Estimates for ideal, clean interfaces

Q: What does ML-predicted r2SCAN+rVV10 give for the β′-NbRu (110)/monoclinic Y2SiO5 (20-1) interface (remark: this method failed a lab check: work of separation)?
A: The interface separation energy is 2.04 J m⁻².

Q: What does ML-predicted r2SCAN+rVV10 give for the cubic RuAl (110)/orthorhombic Na2PtO2 (011) interface (remark: this method failed a lab check: work of separation)?
A: The interface separation energy is 0.81 J m⁻².

Task: estimate the ML-predicted r2SCAN+rVV10 result for I4/m Ti5Te4(100) on P-4m2 InGaAs2(100) [zincblende (110)] (remark: this method failed a lab check: work of separation).
Answer: interface separation energy 0.43 J m⁻²

Q: What does ML-predicted r2SCAN+rVV10 give for P-3m1 MgBr2(0001) on Cmc21 Ag2GeS3(010)?
A: The interface separation energy is 0.22 J m⁻².

Q: What does ML-predicted r2SCAN+rVV10 give for Fm-3m AcH2(111) on P6222 NbGe2(0001)?
A: The interface separation energy is 2.1 J m⁻².

Q: What does ML-predicted r2SCAN+rVV10 give for the tetragonal ZrH2 (101)/cubic ZrO2 (110) interface (remark: this method failed a lab check: work of separation)?
A: The interface separation energy is 1.49 J m⁻².

Q: What does ML-predicted r2SCAN+rVV10 give for the chalcopyrite CuInTe2 (001)/cubic SrTiO3 (100) interface?
A: The interface separation energy is 0.45 J m⁻².

Q: What does ML-predicted r2SCAN+rVV10 give for the hexagonal NbSe2 (0001)/orthorhombic BaCl2 (001) interface (remark: this method failed a lab check: work of separation)?
A: The interface separation energy is 0.32 J m⁻².

Task: estimate the ML-predicted r2SCAN+rVV10 result for Im-3m W(100) on P2/c ScTaO4(010) (remark: this method failed a lab check: work of separation).
Answer: interface separation energy 2.11 J m⁻²

Q: What does ML-predicted r2SCAN+rVV10 give for I4/mmm TiGa3(112) on Pm-3m LaPb3(110)?
A: The interface separation energy is 1.54 J m⁻².

Q: What does ML-predicted r2SCAN+rVV10 give for Fm-3m Au(100) on Fd-3m TiW(110) [bcc (110)]?
A: The interface separation energy is 4.1 J m⁻².

Q: What does ML-predicted r2SCAN+rVV10 give for the cubic MgS (100)/tetragonal ZnGeP2 (100) interface?
A: The interface separation energy is 0.82 J m⁻².